RhCa2BaO6 (P2_1/c, monoclinic) was studied in ML-r2SCAN shifted to the HSE06 gap, where its direct optical absorption coefficient α at λ = 589 nm equals 31 per μm.